A fitted model's guesses for materials that may not exist (not simulated directly):

* glassy Pb₂₇.₁Hf₁₅.₃O₅₇.₆: ML-r²SCAN+rVV10 (remark: a learned potential made the glass) mean coordination of the cations 4.96
* amorphous B66Si17Ca17 oxide: ML-r²SCAN+rVV10 (remark: a learned potential made the glass) mean coordination of the cations 3.88
* amorphous Si46La40Sc14 oxide: ML-r²SCAN+rVV10 (remark: a learned potential made the glass) mean coordination of the cations 5.59
* glassy Si₂₇.₇Zn₃.₂Al₂.₁La₂.₁O₆₄.₉: ML-r²SCAN+rVV10 (remark: a learned potential made the glass) mean coordination of the cations 4.12
* glassy Y₃₂.₈Bi₇.₂O₆₀: ML-r²SCAN+rVV10 (remark: a learned potential made the glass) mean coordination of the cations 5.84
* glassy Ta₁₇.₄Y₁₁.₃Ge₃.₆O₆₇.₇: ML-r²SCAN+rVV10 (remark: a learned potential made the glass) mean coordination of the cations 6.03
* glassy La₂₂.₄Y₁₇.₆O₆₀: ML-r²SCAN+rVV10 (remark: a learned potential made the glass) mean coordination of the cations 6.12
* glassy Sc₂₀.₇K₂₀.₃Ta₅.₁O₅₃.₉: ML-r²SCAN+rVV10 (remark: a learned potential made the glass) mean coordination of the cations 5.86
* glassy Si₂₅.₈Te₅.₆Nb₁.₇O₆₆.₉: ML-r²SCAN+rVV10 (remark: a learned potential made the glass) mean coordination of the cations 4.05
* amorphous Al89La11 oxide: ML-r²SCAN+rVV10 (remark: a learned potential made the glass) mean coordination of the cations 4.83
* amorphous Mg40Sb36Si24 oxide: ML-r²SCAN+rVV10 (remark: a learned potential made the glass) mean coordination of the cations 4.84
* amorphous Zr96Lu4 oxide: ML-r²SCAN+rVV10 (remark: a learned potential made the glass) mean coordination of the cations 6.56